Machine-learning estimates, not calculations

hexagonal AlB2(0001)/cubic LuMg(110) / surrogate r²SCAN+rVV10 / work of separation 3.9 J/m²
orthorhombic Sc2Te3(001)/rhombohedral NaYS2(10-14) / surrogate r²SCAN+rVV10 / work of separation 0.5 J/m²
marcasite-type NiSb2(010)/L12 Ni3Si(100) / surrogate r²SCAN+rVV10 / work of separation 2.7 J/m²
cubic TiIr3(100)/tetragonal SrHBr(001) / surrogate r²SCAN+rVV10 (remark: this method failed a lab check: work of separation) / work of separation 0.5 J/m²